S36H34FeN2O6 [P-1] | ML-r2SCAN+rVV10 | hole mass 16.9 m_e
Si26H32Cl4N4S2Pt [P-1] | ML-r2SCAN+rVV10 | hole mass 7.2 m_e